Every entry in this file is a machine-learned estimate of what the listed functional would return, not a calculated or measured result. Some random noise has been added.

For a vacant site bordered by two Mg in substitutional positions in diamond cubic Si (Fd-3m) after capturing one titanium atom in an interstitial position, the ML-HSE06 hybrid DFT trapping energy (energy released when the neutral cluster binds one more neutral interstitial) is 1.57 eV.
In the ML-HSE06 hybrid DFT description of a nearest-neighbor Ti_i–Co_i pair in zircon (ZrSiO4), the pair binding energy (isolated defects minus complex) for neutral pair from neutral constituents is 0.6 eV.
Estimated binding energy (positive if they attract) (between neutral defects) for the Bi$_{Si}$–Sr$_{Ge}$ center in zinc-blende SiGe (F-43m, ordered alloy structure) (ML-HSE06 hybrid DFT): 2.0 eV.
The table lists the ML-r2SCAN+rVV10 relaxed work of adhesion for the Re (0001)/zircon-structured YVO<sub>4</sub> (100) stack with oxygen at a dose of 4.5e14 cm^-2 between the layers (remark: this method failed a lab check: a work of adhesion's change between two substrates) as 1.0 J m-2.
The ML-r2SCAN+rVV10 value of the work of separation (relaxed, with the impurity staying on whichever surface gives the lower energy) for the interface between Cu (111) and Al<sub>2</sub>O<sub>3</sub> (11-20) (corundum type) containing sulfur at 0.42 monolayer coverage (remark: this method failed a lab check: a work of adhesion's change between two substrates) is 0.4 J m-2.
